Machine-learning estimates for materials that may not exist

Ti3Al3Fe6Si4 [Cmcm]
functional: ML-r²SCAN
bare plasma frequency ωpl: 1.8 eV